Estimates, from a fitted model

Table. ML-estimated heat conductivity [W/(m K)].
Ca₀.₆₇Sr₀.₃₃F₂: 4.00
ZrAsIr: 5.4
BaCa₂SnSiO₇: 1.74
BaGa₂SiTe₆: 0.62
BiSF₀.₈₂Cl₀.₁₈: 0.93
CuFeO₃: 6.8
GaCo₃Ge₃As₇: 4.04
Ba₀.₉₅Sr₀.₀₅Ce₀.₇Nd₀.₂In₀.₁O₂.₈₅: 1.91
Li0.2Ag0.8GaSe2: 0.77
GdAlS₃: 1.29
Cs₀.₇₅Ag₀.₂₅InSe₂: 0.54
Tl₂.₈Bi₀.₂SbS₃: 0.375
Si₇Pb: 11.1
NiSb₃: 21.3
Ca₀.₅Sr₀.₅F₂: 4.36
FeAgSeO: 2.60
GdAl₀.₂B₀.₈Rh₃: 11.4
Cu₃NbS₃.₉₁Se₀.₀₉: 3.77
SeCl2: 1.40
TmMo₆Se₈: 1.38
Cr₂TeS: 4.36
Rb2AgAsF6: 0.72
Eu₃FeO₆: 3.88
Ba₂HgOs: 2.78